tetragonal Ti5Se4(110)/tetragonal ZnSiAs2(110), coincidence cell 2 by ML-r2SCAN+rVV10 with HSE06 band edges (remark: this method failed a lab check) => Schottky barrier height for electrons 1.07 eV
cubic ZrIr3(111)/cubic TiCoSb(110) by ML-r2SCAN+rVV10 with HSE06 band edges (remark: this method failed a lab check) => Schottky barrier height for electrons 0.61 eV
Td-WTe2(001)/monoclinic La2Si2O7(011) by ML-r2SCAN+rVV10 with HSE06 band edges (remark: this method failed a lab check) => Schottky barrier height for electrons 5.35 eV
hexagonal Re(0001)/vacancy-ordered double perovskite Cs2ZrCl6(111) by ML-r2SCAN+rVV10 with HSE06 band edges (remark: this method failed a lab check) => Schottky barrier height for electrons 0.83 eV
CsCl-type NdHg(100)/cubic GeTe(110) by ML-r2SCAN+rVV10 with HSE06 band edges (remark: this method failed a lab check; 4f levels left out) => Schottky barrier height for electrons 0.23 eV
hexagonal Hf(0001)/monoclinic YTaO4(010) by ML-r2SCAN+rVV10 with HSE06 band edges (remark: this method failed a lab check) => Schottky barrier height for electrons 0.93 eV
Fm-3m Th(100) on I4/mmm Ca4Bi2O(001) by ML-r2SCAN+rVV10 with HSE06 band edges (remark: this method failed a lab check) => Schottky barrier height for electrons 0.09 eV
orthorhombic Ru5Si3(100)/orthorhombic Ag2BaSnSe4(010) by ML-r2SCAN+rVV10 with HSE06 band edges (remark: this method failed a lab check) => Schottky barrier height for electrons 0.83 eV